compound	space group	case	functional	remark	result
Pm-3m LuMg(100) on Pnnm CaBr2(100)	-	-	ML-r2SCAN+rVV10	this method failed a lab check	work of separation 0.7 J/m²
amorphous 70.9Ta₂O₅·15.4HfO₂·13.7BaO	-	-	ML-r2SCAN+rVV10	a learned potential made the glass	density 7.6 g/cm³
SrGe₂O₅	Cmce, #64	-	ML-r2SCANh	without LO-TO splitting	highest zone-center phonon 917 cm-1
KHg₂(SO₃)Cl₃	Cmc2₁, #36	-	ML-r2SCAN and r2SCAN+rVV10	-	electronic permittivity 3.3
interface of SrZrO₃ with BaSnO₃, pseudomorphic on KNbO₃(001)	-	-	an ML model of a dielectric-dependent hybrid + spin-orbit coupling	this method failed a lab check	hole barrier from the first layer into the second 0.1 eV
AuSb₂/F-terminated diamond(110) stack	-	-	ML-DFT (r2SCAN)	-	interface energy -4.0 J/m²
NAsO₅	P-1, #2	neutral O monovacancy, O-rich regime	ML-DFT (r2SCAN)	-	formation energy 1.0 eV
Mg₁₅P₉O₃₂	C2/m, #12	-	ML-DFT (r2SCAN)	-	shear modulus 63 GPa